Rough figures, taken from calculations and perturbed at random

## ZnGaInO<sub>4</sub> (space group #10), complex of a zinc-on-gallium antisite defect and an interstitial hydrogen atom, an ordered alloy
approximate HSE06 hybrid DFT results
binding energy (positive if they attract) (Zn_Ga(-1) + H_i(+1) → Zn_Ga–H_i(0)): 0.41 eV